## SnZnCu₂Te₃S (space group #8), Ge(Sn) defect
ML-r²SCAN+rVV10 with HSE06 band edges results
remark: further charges may be stable
transition level above valence band (0/-1): 0.66 eV